Eu$_{3}$CrO (Pm$\bar{3}$m)
functional: ML-r²SCAN+rVV10, quasi-harmonic to first order
r2SCAN-calculated average linear thermal expansivity at room temperature: 15 10⁻⁶/K